Task: estimate the ML-r²SCAN+U result for monoclinic FrMnMo$_{2}$O$_{8}$ (space group C2/m, no. 12) (remark: without LO-TO splitting).
Answer: top zone-centre optical mode 982 cm^-1